1. germanium oxynitride glass (GeO1.854N0.098): an ML model of a learned potential mass density 3.26 g cm⁻³
2. amorphous Si51Ta44Y5 oxide: an ML model of a learned potential mass density 4.46 g cm⁻³
3. amorphous Sb26Ga60Se14: an ML model of a learned potential mass density 5.12 g cm⁻³
4. amorphous Sb41Sr29Sc21Mg9 oxide: an ML model of a learned potential mass density 4.35 g cm⁻³
5. Al0.5Si0.34Y0.16O1.67 glass: an ML model of a learned potential mass density 3.06 g cm⁻³
6. silicon lanthanum yttrium oxynitride glass (Si0.49La0.48Y0.03O1.122N0.415): an ML model of a learned potential mass density 4.82 g cm⁻³
7. amorphous As70Ta23Al7 oxynitride with 14% N: an ML model of a learned potential mass density 4.73 g cm⁻³
8. strontium silicon aluminum oxynitride glass (Sr0.5Si0.39Al0.11O0.768N0.451): an ML model of a learned potential mass density 3.77 g cm⁻³